Surrogate-model predictions

At the surrogate HSE06 level, the complex formed by a calcium dopant on a hafnium site and a fluorine dopant on an oxygen site in orthorhombic HfO2 (hafnia) [#29] shows a binding energy (positive if they attract) (Fermi level at mid-gap) of 0.85 eV.
According to surrogate HSE06, the complex formed by an aluminum dopant on a gallium site and a niobium dopant on a gallium site in wurtzite gallium(III) nitride [#186] has a binding energy (positive if they attract) (Fermi level at the conduction band's bottom) of 0.02 eV.
At the estimated HSE06 level, the complex formed by an arsenic dopant on an oxygen site and a zirconium dopant on an aluminum site in sapphire (aluminum oxide) shows a binding energy (positive if they attract) (between neutral defects) of 3.63 eV.
According to surrogate HSE06, the complex formed by a magnesium dopant on a silicon site and antisite silicon on the carbon sublattice in 4H-silicon carbide has a binding energy (positive if they attract) (Mg_Si(-1) + Si_C(0) → Mg_Si–Si_C(-1)) of 0.72 eV.